Task: estimate the ML-r2SCAN with HSE06 band edges result for a N dopant on a Se site (N_Se) in CuBSeS (space group Cc) (in the growth that favours it most) (remark: further charges may be stable).
Answer: formation energy (EF = Eg/2) 2.18 eV

Task: estimate the ML-r2SCAN+rVV10 result for Cr(110)/ZrN(110) (remark: this method failed a lab check).
Answer: work of interfacial separation per unit area 3.64 J/m^2

Task: estimate the ML-DFT-HSE06 result for LiAuCaAlSbSe2 (space group R-3m).
Answer: estimated band gap Eg 0.60 eV

Task: estimate the ML-DFT-r2SCAN result for the V3Ge/BP(001) interface.
Answer: specific interface energy γi 1.33 J/m^2

Q: What does ML-DFT-r2SCAN give for Zr3Ru2OsB3 (space group P2/m)?
A: The K0 is 249 GPa.

Q: What does ML-r2SCAN+U give for Ba2CrNbO6 (space group Cm)?
A: The effective hole mass is 5.4 m₀.

Task: estimate the ML-DFT-r2SCAN result for amorphous Zn-Pb-Bi-O (cation ratio Zn:Pb:Bi = 48:40:12) (remark: a learned potential made the glass).
Answer: static relative permittivity 18.0

Q: What does ML-r2SCAN+rVV10 give for K2CaV2O7 (space group P-42_1m) (temperature: 300)?
A: The isotopically pure average lattice thermal conductivity at 300 K (r2SCAN, BTE) is 0.89 W/m·K.

Q: What does ML-DFT-r2SCAN give for Sc3CuSe (space group Cmcm)?
A: The K0 is 82 GPa.

Task: estimate the ML-r2SCAN+rVV10 result for BaGdO2 (space group R-3m).
Answer: estimated band gap Eg 0.00 eV

Q: What does ML-DFT-r2SCAN give for Zn3Mg2Al7 (space group R-3m)?
A: The K0 is 75 GPa.

Task: estimate the ML-RPBE result for the (11-21) surface of MoMn3 (space group P-6m2).
Answer: CO adsorption energy (RPBE) -1.74 eV

Q: What does ML-r2SCAN+D4 give for Ag2VO3(OH) (space group I-42m)?
A: The E_f is -1.35 eV/atom.

Task: estimate the ML-r2SCAN+rVV10 result for the (301) surface of Zr2Ge3 (space group Imma).
Answer: surface energy 1.53 J/m^2

Task: estimate the ML-r2SCAN+rVV10 result for 1L SnO/Nb(110).
Answer: energy per unit area to separate the interface into unrelaxed slabs 1.57 J/m^2

Q: What does ML-r2SCAN+U give for TlBa2PuF8 (space group I-4m2)?
A: The E_f is -3.80 eV/atom.

Q: What does ML-r2SCAN+rVV10 give for a GdVO4(100)/Bi2GeTe4(0001) stack (remark: this method failed a lab check)?
A: The interface separation energy is 0.32 J/m^2.

Q: What does ML-DFT-r2SCAN give for a single Al ↔ Ni site swap in nickel monoaluminide (NiAl) (space group Pm-3m) (charge: 0)?
A: The E_f (close antisite pair) is 2.28 eV.

Q: What does ML-DFT-r2SCAN give for (In,Nb)Ox-inserted amorphous SiO2/HfO2 (inserted cations: 50% In, 50% Nb) (remark: a learned potential made the glass; this method failed a lab check; the HfO2 is largely crystalline)?
A: The threshold voltage shift is -0.139 V.

Q: What does ML-DFT-r2SCAN give for Tl3Bi3BW6S24O (space group P-3m1)?
A: The effective hole mass is 3.4 m₀.

Q: What does ML-DFT-r2SCAN give for Nb2Sc3Rh2 (space group I4/mmm)?
A: The rigidity modulus is 47.7 GPa.

Task: estimate the ML-DFT-r2SCAN result for amorphous SiO2/HfO2 with an oxide layer of 50% Bi and 50% Pm (remark: a learned potential made the glass; this method failed a lab check; the HfO2 is largely crystalline).
Answer: threshold voltage shift -0.656 V

Q: What does ML-DFT-r2SCAN give for Ti7FeC6N2 (space group Fm-3m)?
A: The E_f is -1.05 eV/atom.

Q: What does ML-DFT-r2SCAN give for CrPt8Ga2 (space group C2/m)?
A: The plasma frequency is 2.67 eV.

Task: estimate the ML-DFT-r2SCAN result for Ag2ZnZrS4 (space group I-42m).
Answer: effective hole mass 1.49 m₀

Task: estimate the ML-r2SCAN+rVV10 result for the (11-20) surface of Ge6O9N2 (space group R-3c).
Answer: surface energy 1.07 J/m^2

Q: What does ML-DFT-r2SCAN give for a neutral Cu-site vacancy (V_Cu) in TiAlZn6CuNi26 (space group Cmmm) (Cu-rich)?
A: The defect formation enthalpy ΔHf is 1.49 eV.

Task: estimate the ML-r2SCAN+rVV10 result for germanium monohydride (GeH) (space group P-3m1).
Answer: K0 24.2 GPa

Task: estimate the ML-r2SCAN+rVV10 result for ScZr6N8 (space group Fm-3m).
Answer: estimated band gap Eg 0.00 eV

Task: estimate the ML-DFT-r2SCAN result for Sc2Fe2Rh2GaAl (space group P-4m2).
Answer: rigidity modulus 50 GPa

Task: estimate the ML-r2SCAN+rVV10 result for Sr3GeCl2 (space group C2/m).
Answer: K0 28.5 GPa

Q: What does ML-DFT-r2SCAN give for Cu2CTe3 (space group Imm2)?
A: The intrinsic resistivity at 300 K is 47 μΩ·cm.